Estimated by a model fitted to DFT

{"formula": "film of VIr₃(110) on YAlO₃(100)", "xc": "ML-predicted r²SCAN+rVV10", "remark": "this method failed a lab check: work of separation", "work per unit area to separate the interface into two free surfaces [J/m²]": 2.71}
{"formula": "film of Ta₃AlC₂(0001) on CaAl₄O₇(110)", "xc": "ML-predicted r²SCAN+rVV10", "remark": "this method failed a lab check: work of separation", "work per unit area to separate the interface into two free surfaces [J/m²]": 2.04}
{"formula": "film of cubic TaN(100) on Pd₅B₂(201)", "xc": "ML-predicted r²SCAN+rVV10", "work per unit area to separate the interface into two free surfaces [J/m²]": 2.71}
{"formula": "film of Pt(111) on SrGeTeO₆(0001)", "xc": "ML-predicted r²SCAN+rVV10", "remark": "this method failed a lab check: work of separation", "work per unit area to separate the interface into two free surfaces [J/m²]": 0.66}
{"formula": "film of Ca(110) on ZnAs(010)", "xc": "ML-predicted r²SCAN+rVV10", "remark": "this method failed a lab check: work of separation", "work per unit area to separate the interface into two free surfaces [J/m²]": 2.45}
{"formula": "Pnma Ir2Si(001) on R-3 TiNb3O6(10-11)", "xc": "ML-predicted r²SCAN+rVV10", "remark": "this method failed a lab check: work of separation", "work per unit area to separate the interface into two free surfaces [J/m²]": 1.58}
{"formula": "Al(001) on Y-ended YB2(0001) (aluminium diboride structure)", "xc": "ML-predicted r²SCAN+rVV10", "remark": "this method has passed no lab check, and failed one on pairs that react", "reversible work per unit area to separate the interface into two free surfaces [J/m²]": 2.67}
{"formula": "Fm-3m Pt(111) on R-3m GaGeTe(0001)", "xc": "ML-predicted r²SCAN+rVV10", "remark": "this method failed a lab check: work of separation", "work per unit area to separate the interface into two free surfaces [J/m²]": 1.06}
{"formula": "film of polar orthorhombic ZrO₂(100) on K₃OI(100)", "xc": "ML-predicted r²SCAN+rVV10", "work per unit area to separate the interface into two free surfaces [J/m²]": 2.03}
{"formula": "film of BaCO₃(101) on SrWO₄(001)", "xc": "ML-predicted r²SCAN+rVV10", "work per unit area to separate the interface into two free surfaces [J/m²]": 0.71}
{"formula": "film of SiC(111)B (F4̄3m) on BaCO₃(100)", "xc": "ML-predicted r²SCAN+rVV10", "work per unit area to separate the interface into two free surfaces [J/m²]": 0.95}
{"formula": "film of MnF₂(110) on hexagonal CdSe(101̄0)", "xc": "ML-predicted r²SCAN+rVV10", "work per unit area to separate the interface into two free surfaces [J/m²]": 0.57}
{"formula": "film of NbIr₃(100) on Ag₂BaS₂(0001)", "xc": "ML-predicted r²SCAN+rVV10", "remark": "this method failed a lab check: work of separation", "work per unit area to separate the interface into two free surfaces [J/m²]": 2.02}
{"formula": "F-43m AlAs(100) on I4/mmm Ba3In2O6(001)", "xc": "ML-predicted r²SCAN+rVV10", "work per unit area to separate the interface into two free surfaces [J/m²]": 1.48}
{"formula": "Ag(001) coating on C40-structured VSi₂(112̄1)", "xc": "ML-predicted r²SCAN+rVV10", "remark": "this method has passed no lab check, and failed one on pairs that react", "reversible work per unit area to separate the interface into two free surfaces [J/m²]": 2.09}
{"formula": "film of Mo₂C(010) on LuIr₂(111)", "xc": "ML-predicted r²SCAN+rVV10", "work per unit area to separate the interface into two free surfaces [J/m²]": 4.6}
{"formula": "film of Pd₂Si(0001) on CsICl₂(011̄2)", "xc": "ML-predicted r²SCAN+rVV10", "remark": "this method failed a lab check: work of separation", "work per unit area to separate the interface into two free surfaces [J/m²]": 0.54}
{"formula": "film of IrO₂(110) on NbIr(101)", "xc": "ML-predicted r²SCAN+rVV10", "work per unit area to separate the interface into two free surfaces [J/m²]": 3.81}
{"formula": "film of WSe₂(0001) on IrF₃(0001)", "xc": "ML-predicted r²SCAN+rVV10", "work per unit area to separate the interface into two free surfaces [J/m²]": 0.4}
{"formula": "Cd(0001) on Zr-ended Zr2SnC(0001) (211 MAX structure)", "xc": "ML-predicted r²SCAN+rVV10", "remark": "this method has passed no lab check, and failed one on pairs that react", "reversible work per unit area to separate the interface into two free surfaces [J/m²]": 2.65}
{"formula": "film of Ca₂SiO₄(110) on Te₃SeO₈(001)", "xc": "ML-predicted r²SCAN+rVV10", "work per unit area to separate the interface into two free surfaces [J/m²]": 0.68}
{"formula": "film of NiMnSb(100) on hexagonal YSi₂(112̄0)", "xc": "ML-predicted r²SCAN+rVV10", "work per unit area to separate the interface into two free surfaces [J/m²]": 2.74}
{"formula": "film of GdNbO₄(110) on B₆As(011̄2)", "xc": "ML-predicted r²SCAN+rVV10", "work per unit area to separate the interface into two free surfaces [J/m²]": 1.84}
{"formula": "film of TaB₂(101̄1) on SrBi₂O₄(100)", "xc": "ML-predicted r²SCAN+rVV10", "remark": "this method failed a lab check: work of separation", "work per unit area to separate the interface into two free surfaces [J/m²]": 0.73}